Crystal & Space group & Case & Method & Remark & Result \\
\hline
Fe₄₆Ta₂₅Ge₂₀B₉ amorphous alloy & - & - & ML-r2SCAN meta-GGA & a learned potential made the glass & density 10.69 g/cm³ \\
bilayer Sc2AsI2 & - & - & ML-r2SCAN+rVV10 & this method failed a lab check & work of separation 0.247 J/m² \\
a-Zr₀.₄₃Ti₀.₄₁Ta₀.₁₆OxNy (N/(N+O) = 0.31) & - & - & ML-r2SCAN with HSE06's shift & a learned potential made the glass; this method failed a lab check & estimated Tauc gap 3.24 eV \\
GaAl2As3 & Cc & Si on Ga's site & ML-HSE06 hybrid DFT & further charges may be stable & transition level above valence band (0/-1) 2.06 eV \\